A fitted model's guesses for known or invented materials (not simulated directly)

Within ML-r²SCAN, V6Mo5Sb [Immm] is found to have a resistivity ρ at 300 K of 36.0 μΩ-cm.
tetragonal HfVC [P4/nmm] was studied in ML-r²SCAN, where its resistivity ρ at 300 K equals 17.0 μΩ-cm.
Within ML-r²SCAN, monoclinic TiVRu2 [C2] is found to have a resistivity ρ at 300 K of 33.5 μΩ-cm.
Within ML-r²SCAN, ScPdAl [P-62m] is found to have a resistivity ρ at 300 K of 40.7 μΩ-cm.
hexagonal WIr3 [P6_3/mmc] was studied in ML-r²SCAN, where its resistivity ρ at 300 K equals 17.3 μΩ-cm.
Within ML-PBEsol + SOC, ScIr2Al [P4/mmm] is found to have a resistivity ρ at 300 K of 8.0 μΩ-cm.
Within ML-r²SCAN, tetragonal In6Si2P [P4_2/mnm] is found to have a resistivity ρ at 300 K of 37.4 μΩ-cm.
Within ML-r²SCAN, HfMoN [P4/nmm] is found to have a resistivity ρ at 300 K of 16.8 μΩ-cm.
Within ML-PBEsol, SrHg2In2 [I4/mmm] is found to have a resistivity ρ at 300 K of 18.6 μΩ-cm.
tetragonal Hf2VAuC [P4/mmm] was studied in ML-PBEsol, where its resistivity ρ at 300 K equals 39.4 μΩ-cm.
rhombohedral Sc2ZrN2 [R-3m] was studied in ML-r²SCAN, where its resistivity ρ at 300 K equals 30.2 μΩ-cm.
Within ML-PBEsol, cubic Si3Cu [Pm-3m] is found to have a resistivity ρ at 300 K of 9.0 μΩ-cm.
hexagonal BaSr2Ni9Ge6 [P6_3/mmc] was studied in ML-r²SCAN, where its resistivity ρ at 300 K equals 24.0 μΩ-cm.
Within ML-PBEsol + SOC, hexagonal ZnN [P-62m] is found to have a resistivity ρ at 300 K of 29.6 μΩ-cm.
Within ML-r²SCAN, cubic BaPtHf [P2_13] is found to have a resistivity ρ at 300 K of 65 μΩ-cm.
orthorhombic In2C3 [Immm] was studied in ML-PBEsol + SOC, where its resistivity ρ at 300 K equals 12.6 μΩ-cm.
Within ML-r²SCAN, tetragonal Ta3Ga2 [P4/mbm] is found to have a resistivity ρ at 300 K of 16.2 μΩ-cm.
rhombohedral La7Co7Sb3Te10 [R-3m] was studied in ML-r²SCAN, where its resistivity ρ at 300 K equals 90 μΩ-cm.
rhombohedral Ga6Ni2IrPt [R-3] was studied in ML-PBEsol, where its resistivity ρ at 300 K equals 20.6 μΩ-cm.
monoclinic Hf3ScN2 [C2/m] was studied in ML-r²SCAN, where its resistivity ρ at 300 K equals 71 μΩ-cm.
TbFeGeH2 [P63/mmc] was studied in ML-r²SCAN, where its resistivity ρ at 300 K equals 53 μΩ-cm.
tetragonal Ti5Se4 [I4/m] was studied in ML-PBEsol, where its resistivity ρ at 300 K equals 121 μΩ-cm.
tetragonal In5AlP [I4/mmm] was studied in ML-r²SCAN, where its resistivity ρ at 300 K equals 21.6 μΩ-cm.
Within ML-PBEsol + SOC, tetragonal LuScTi4Zn4 [P4/nmm] is found to have a resistivity ρ at 300 K of 70 μΩ-cm.